Machine-learning estimates, not calculations

crystal; system; functional; pair binding energy for (O_C-Liᵢ)× formed from O_C× + Liᵢ• + e⁻ (isolated defects minus complex) [eV]
4H-SiC; C-site O paired with an interstitial Li atom (O_C–Liᵢ); ML-estimated HSE06; 1.43